Machine-learning estimates, not calculations

formula & symmetry & case & method & remark & result \\
\hline
zinc-blende AlAs & F-43m & interstitial Cu next to interstitial F & surrogate DFT-HSE06 & shallow levels aren't counted & ε(0/+2) − E_v 0.17 eV \\
baddeleyite (zirconia) & - & gallium atom occupying an oxygen lattice site neighboring a nitrogen atom occupying an oxygen lattice site & ML-estimated DFT-HSE06 & shallow levels aren't counted & ε(−1/0) − E_v 3.59 eV \\
calcium fluoride & Fm-3m & aluminum atom occupying a calcium lattice site neighboring a zirconium atom occupying a calcium lattice site & ML-predicted DFT-HSE06 & shallow levels aren't counted & ε(−2/−1) − E_v 9.08 eV \\
rutile (titanium dioxide) & - & lithium atom occupying a titanium lattice site neighboring cobalt at an interstitial site & ML-estimated DFT-HSE06 & shallow levels aren't counted & ε(0/+2) − E_v 0.71 eV \\
zincblende gallium arsenide & - & nitrogen atom occupying an arsenic lattice site neighboring a rhenium atom occupying a gallium lattice site & estimated DFT-HSE06 & shallow levels aren't counted & ε(+1/+2) − E_v 0.07 eV \\
cubic zinc selenide & - & barium atom occupying a zinc lattice site neighboring a tungsten atom occupying a zinc lattice site & ML-estimated DFT-HSE06 & shallow levels aren't counted & ε(+1/+2) − E_v 1.16 eV \\
α-quartz GeO2 & P3121 & Te on O's site next to Ti on Ge's site & ML-DFT-HSE06 & shallow levels aren't counted & ε(0/+1) − E_v 2.13 eV \\
HZO & Pc & yttrium atom occupying a hafnium lattice site neighboring sodium at an interstitial site, an ordered alloy & ML-DFT-HSE06 & shallow levels aren't counted & ε(−2/0) − E_v 5.39 eV \\
rhombohedral lanthanum aluminate & R-3c & germanium atom occupying a lanthanum lattice site neighboring hydrogen at an interstitial site & surrogate DFT-HSE06 & shallow levels aren't counted & ε(−3/−2) − E_v 5.21 eV \\
diamond cubic silicon & - & substitutional germanium neighboring substitutional platinum & ML-estimated DFT-HSE06 & shallow levels aren't counted & ε(−1/0) − E_v 0.93 eV \\
BN & F-43m & Y on B's site next to a vacancy of B & surrogate DFT-HSE06 & shallow levels aren't counted & ε(−1/0) − E_v 2.07 eV \\
beta-silicon nitride & - & barium atom occupying a silicon lattice site neighboring a hafnium atom occupying a silicon lattice site & ML-estimated DFT-HSE06 & shallow levels aren't counted & ε(0/+1) − E_v 0.58 eV \\
2H-tungsten disulfide & - & boron atom occupying a tungsten lattice site neighboring fluorine at an interstitial site & ML-predicted DFT-HSE06 & shallow levels aren't counted & ε(−2/−1) − E_v 0.74 eV \\
alpha-Al2O3 & R-3c & B on Al's site next to Ge on Al's site & estimated DFT-HSE06 & shallow levels aren't counted & ε(−5/−3) − E_v 8.03 eV \\
2H-tungsten diselenide & P63/mmc & chlorine atom occupying a selenium lattice site neighboring a sulfur atom occupying a selenium lattice site & ML-DFT-HSE06 & shallow levels aren't counted & ε(0/+1) − E_v 1.27 eV \\
Cu2O & Pn-3m & In on Cu's site next to Mn on Cu's site & ML-DFT-HSE06 & shallow levels aren't counted & ε(+1/+2) − E_v 0.76 eV \\
cubic yttrium oxide & Ia-3 & silver atom occupying an yttrium lattice site neighboring a tungsten atom occupying an yttrium lattice site & estimated DFT-HSE06 & shallow levels aren't counted & ε(−1/0) − E_v 3.53 eV \\
4H-SiC & P63mc & In on Si's site next to Mg on Si's site & ML-DFT-HSE06 & shallow levels aren't counted & ε(−1/0) − E_v 0.62 eV \\
HfSiO4 & I41/amd & B on Si's site next to S on O's site & ML-DFT-HSE06 & shallow levels aren't counted & ε(+1/+3) − E_v 1.75 eV \\
monoclinic gallium oxide & - & bromine atom occupying an oxygen lattice site neighboring a manganese atom occupying a gallium lattice site & ML-predicted DFT-HSE06 & shallow levels aren't counted & ε(0/+1) − E_v 2.29 eV \\
bixbyite indium oxide & - & tellurium atom occupying an oxygen lattice site neighboring a tungsten atom occupying an indium lattice site & ML-DFT-HSE06 & shallow levels aren't counted & ε(+3/+5) − E_v 0.53 eV \\
wurtzite aluminum nitride & - & oxygen atom occupying a nitrogen lattice site neighboring cobalt at an interstitial site & estimated DFT-HSE06 & shallow levels aren't counted & ε(+1/+2) − E_v 3.55 eV \\
quartz (silica) & P3221 & arsenic atom occupying an oxygen lattice site neighboring a phosphorus atom occupying a silicon lattice site & estimated DFT-HSE06 & shallow levels aren't counted & ε(−2/0) − E_v 6.81 eV \\
m-hafnium oxide & - & oxygen monovacancy neighboring nitrogen at an interstitial site & ML-estimated DFT-HSE06 & shallow levels aren't counted & ε(−1/+1) − E_v 3.05 eV \\